Estimated by a model fitted to DFT

monoclinic HfO2, interstitial Ag in the 0 charge state by ML-predicted r2SCAN => rate-limiting migration barrier 2.15 eV
4H-SiC, interstitial H next to interstitial Li by surrogate HSE06 (remark: shallow levels aren't counted) => transition level above valence band (+2/0) 1.22 eV